ML-r2SCAN+U gives trigonal sodium gallium chromium oxide NaGaCr2O4 (space group P3m1) a predicted Eg of 1.0 eV.
ML-r2SCAN+rVV10 predicts that triclinic Mg3AlCd2CuTe7 (space group P-1) has a predicted Eg of 1.7 eV.
ML-r²SCAN predicts that Ba2In3Sn4 (space group P1) has a predicted Eg of 0.0 eV.
ML-r²SCAN predicts that Ru3Ga2Sb5 (space group I4/mmm) has a predicted Eg of 0.0 eV.
ML-r²SCAN predicts that monoclinic Y24Zr11GeO60 (space group Pm) has a predicted Eg of 4.3 eV.
ML-r²SCAN gives tetragonal TaNbBiSbW (space group P4mm) a predicted Eg of 0.0 eV.
ML-r2SCAN+U predicts that orthorhombic lutetium iron oxide LuFe3O6 (space group C222) has a predicted Eg of 2.1 eV.
ML-r2SCANh predicts that tetragonal BaMg7Si4O16 (space group P4_122) has a predicted Eg of 6.7 eV.
ML-r2SCANh predicts that tetragonal calcium tin sulfide Ca3SnS4 (space group P4/mmm) has a predicted Eg of 1.1 eV.
ML-r2SCAN+rVV10 gives orthorhombic intermetallic Na6HgBi5 (space group Cmmm) a predicted Eg of 0.0 eV.
ML-r2SCAN+rVV10 predicts that triclinic C12H12Cl3NO2 (space group P-1) has a predicted Eg of 3.2 eV.
ML-r²SCAN gives Ti3CdCu4Bi (space group P3m1) a predicted Eg of 0.0 eV.
ML-r2SCAN+rVV10 gives monoclinic cesium lithium protactinium selenide Cs2LiPaSe4 (space group P2/m) a predicted Eg of 1.4 eV.
ML-r²SCAN gives tetragonal intermetallic Sr4Zn5Cu6Rh6 (space group I-42m) a predicted Eg of 0.0 eV.
ML-r²SCAN gives rhombohedral intermetallic LaV2Pd9 (space group R3m) a predicted Eg of 0.0 eV.
ML-r²SCAN gives La4AlInPd7 (space group I4/mmm) a predicted Eg of 0.0 eV.